Machine-learning estimates, not calculations

1. monoclinic HfO2 (P21/c), In on Hf's site next to Y on Hf's site: ML-estimated DFT-HSE06 (remark: shallow levels aren't counted) transition level above valence band (+1/0) 0.28 eV
2. B1 magnesia, (V_Mg–Fe_i) defect complex: ML-DFT-HSE06 (remark: shallow levels aren't counted) transition level above valence band (-1/-2) 6.1 eV
3. 3C-carborundum, carbon-vacancy-assisted migration of carbon-site magnesium, 4- charge state: estimated DFT-r2SCAN migration barrier 4.59 eV
4. zinc-blende GaAs (F-43m), interstitial As next to interstitial Cl: ML-DFT-HSE06 binding energy (positive if they attract) (As_i(-1) + Cl_i(-1) → As_i–Cl_i(-2)) 0.36 eV
5. diamond cubic elemental silicon (Fd-3m), (Sb_Si–K_i) defect complex: ML-estimated DFT-HSE06 (remark: shallow levels aren't counted) transition level below conduction band (+2/0) 0.11 eV
6. ZrO2 (P21/c), Zn migration by the vacancy mechanism, monoclinic, on Zr's site, paired with a vacancy of Zr, charge -6: ML-DFT-r2SCAN migration barrier 2.19 eV
7. h-boron nitride, (Ga_B–Si_B) defect complex: ML-DFT-HSE06 binding energy (positive if they attract) (Ga_B(0) + Si_B(+1) → Ga_B–Si_B(+1)) 0.15 eV
8. anatase TiO2 (I41/amd), F on O's site next to Si on Ti's site: ML-estimated DFT-HSE06 binding energy (positive if they attract) (Fermi level at the conduction band's bottom) 0.07 eV
9. hexagonal lanthanum(III) oxide (P-3m1), (C_O–Li_La) defect complex: ML-DFT-HSE06 binding energy (positive if they attract) (C_O(-2) + Li_La(-2) → C_O–Li_La(-4)) -0.57 eV
10. 2H-aluminium nitride, (Si_Al–C_i) defect complex: ML-estimated DFT-HSE06 binding energy (positive if they attract) (Fermi level at the conduction band's bottom) 1.73 eV
11. 2H-WS2 (P63/mmc), Nb on W's site next to Ta on W's site: ML-DFT-HSE06 binding energy (positive if they attract) (between neutral defects) -0.29 eV
12. diamond-cubic Ge (Fd-3m), vanadium (V, which isn't a vacancy) on Ge's site next to interstitial Na: ML-DFT-HSE06 binding energy (positive if they attract) (vanadium_Ge(-1) + Na_i(+1) → vanadium_Ge–Na_i(0)) 0.58 eV